* Hf5N6 (C2/m), neutral N vacancy, N-rich: ML-DFT-r2SCAN formation enthalpy 4.10 eV
* orthorhombic IrAl6 (Cmcm), neutral iridium vacancy (VIr), Ir-rich regime: ML-DFT-r2SCAN formation enthalpy 4.05 eV